Estimates for ideal, clean interfaces

ML-r2SCAN+rVV10 run on I4/mcm Co₂B (110) deposited on I4/mmm In (110) finished: work of separation = 3.14 J m-2
ML-r2SCAN+rVV10 run on Pm-3m BaSnO3(100) on F-43m CuBr(100) finished: work of separation = 0.86 J m-2
ML-r2SCAN+rVV10 run on P6₃/mmc Zr₃Al₃C₅ (0001) deposited on Fm-3m ScB₁₂ (111) finished: work of separation = 3.25 J m-2
ML-r2SCAN+rVV10 run on Pnma HfSi (001) deposited on P-3m1 SrMg₂N₂ (10-11) (remark: this method failed a lab check: work of separation) finished: work of separation = 1.84 J m-2